{"formula": "NpPt2", "sg": "Fd-3m", "xc": "ML-r²SCAN", "formation energy [eV per atom]": -0.97}
{"formula": "Mg2Ir12Ni4CsSi2", "sg": "No. 139", "xc": "ML-r²SCAN", "bulk modulus [GPa]": 116}